Formula & Space group & Theory & Elastic shear modulus [GPa] \\
\hline
Sr₂NiBOAs & P4/nmm & ML-r2SCAN+rVV10 & 48 \\
Ba2LaNi3O7 & Pmmm & ML-r²SCAN & 69 \\
La₆Si₂PTe₃ & C2/m & ML-r2SCAN+rVV10 & 36 \\
YMgRhSi2 & C2/m & ML-r²SCAN & 66 \\
CaRu(BO₃)₂ & Fm-3m & ML-r²SCAN & 67 \\
Sc₃VGa₂Pd₃ & P-62m & ML-r²SCAN & 44 \\
NaVO₂(OH)₂ & P2₁ & ML-r2SCAN+rVV10 & 17 \\
Fe₂TePd₂SO₂ & P4/nmm & ML-r2SCAN+rVV10 & 25 \\
Hg₄SeS₃ & Pc & ML-r2SCAN+rVV10 & 13 \\
Sr₃Er₂Al₅Zn₆Ge₅ & Imm2 & ML-r²SCAN & 47 \\
BaRhGe₂ & Pnma & ML-r²SCAN & 33 \\
C17H11ClO2 & P21 & ML-r2SCAN+rVV10 & 5 \\